Machine-learning estimates (not simulated directly):

## ReRh2Pt2 (F222)
ML-r2SCAN meta-GGA results
bulk modulus K: 300 GPa

## InCo9Ni6Te5 (I222)
ML-r2SCAN meta-GGA results
bulk modulus K: 90 GPa

## ZnCu2Br6O18 (Pmc2_1)
ML-r2SCAN+U+rVV10 results
bulk modulus K: 32.9 GPa

## Sr2SnO4 (Cm)
ML-r2SCAN meta-GGA results
bulk modulus K: 114 GPa